Machine-learning estimates, not calculations

ML-predicted r²SCAN+rVV10 run on P63/mmc Zr3Al3C5(0001) on Fm-3m DyH2(111) finished: work of separation per unit area = 1.8 J m⁻²
ML-predicted r²SCAN+rVV10 run on tetragonal V₃B₂(110) grown on hexagonal Ta₃AlC₂(0001) finished: work of separation per unit area = 6 J m⁻²